Estimates, from a fitted model

# ML-estimated band gap [eV]; ML-estimated thermal conductivity k [W/mK]; ML-estimated atomic volume [Å^3]; ML-estimated Young's modulus [gigapascals]; ML-estimated enthalpy of formation [eV/atom]
H$_{3}$CaMnN$_{3}$, 2.0, 4.69, 10.07, 73, -0.50
ScRbTe$_{3}$O$_{8}$, 3.8, 1.18, 17.17, 52, -1.84
ZnTi$_{2}$P$_{1.8}$As$_{0.2}$O$_{10}$, 3.3, 2.61, 11.59, 152, -2.70
Na2AgSb0.95P0.05, 1.0, 0.97, 26.3, 32.6, -0.35
TeO, 2.2, 4.32, 18.92, 58, -0.81
KGaBr$_{3.8}$Cl$_{0.2}$, 4.5, 0.53, 33.9, 15.0, -1.45
Cs$_{0.12}$K$_{0.88}$SnI$_{3}$, 1.8, 0.334, 41.6, 17.5, -0.97
Zn3In2S2.46Se3.54, 2.3, 2.48, 24.1, 58, -0.80
MgNa$_{2}$Ge, 0.62, 2.10, 24.9, 42.1, -0.27
GaFeTeS, 1.3, 3.34, 22.0, 61, -0.53
Te4Sn5S, 0.32, 1.15, 30.4, 53, -0.34
Ga$_{1.17}$P$_{0.83}$Se$_{0.3}$, 2.1, 18.1, 21.1, 117, -0.59
K$_{3}$Sb$_{0.94}$Co$_{0.06}$, 1.0, 0.99, 42.3, 15.9, -0.47
Na1.2Li1.8Sb, 1.5, 2.81, 21.8, 50, -0.65
ZnRb$_{2}$S$_{2}$, 4.0, 1.21, 29.3, 29.9, -1.28
Ba2NdIn2As4, 0.55, 1.06, 29.0, 68, -1.02
Mg$_{0.918}$Zn$_{0.102}$Cu$_{2.1}$Si$_{0.2}$Ge$_{0.77}$Se$_{4}$, 1.7, 1.59, 22.3, 63, -0.58
W$_{3}$Tl$_{4}$SnO$_{12}$, 3.3, 1.11, 16.73, 51, -1.79
NaTbSe2, 3.0, 2.53, 25.8, 63, -1.92
WS$_{1.98}$Se$_{0.02}$, 2.1, 99, 17.80, 103, -0.89
CuAl$_{3}$Cs$_{2}$Se$_{6}$, 2.7, 0.70, 29.6, 30.6, -1.24
Ti$_{2}$EuS$_{5}$, 0.8, 1.17, 20.1, 80, -1.76
SnS$_{0.7}$Se$_{0.3}$, 1.0, 1.09, 25.0, 49.2, -0.51
Mg$_{2}$Sn$_{0.95}$Si$_{0.05}$, 0.35, 4.87, 25.7, 73, -0.25